Estimates, from a fitted model

# ML-estimated specific resistance [μΩ cm]; ML-estimated highest phonon frequency ω_max [cm⁻¹]; ML-estimated volume per atom [Å³/atom]
Ti2Se2P: 131, 394, 18.87
TaAsPSi: 115, 474, 16.78
Nb2.98Si1.02: 85, 286, 16.81
YB2Rh2C: 46.0, 1212, 12.22
Ag0.94Co0.06MnSb: 114, 194, 21.0
NdSi12Os4: 115, 481, 14.87
LaAl2As2: 55, 378, 23.7
Ba2AuPt7: 38.3, 203, 19.44
Mn2GeW2: 154, 326, 13.90
Ca2Mg0.2Cd0.8Pd2: 12.3, 228, 22.7
Si0.04B1.96Ru: 33.3, 838, 9.00
CeNi4As12: 125, 289, 17.49
As3Au2: 126, 238, 20.8
Nb2MnC: 60, 641, 13.48
GdAl1.13Si0.87: 56, 389, 20.1
Cr0.92Ti0.08Cu5: 23.1, 282, 12.38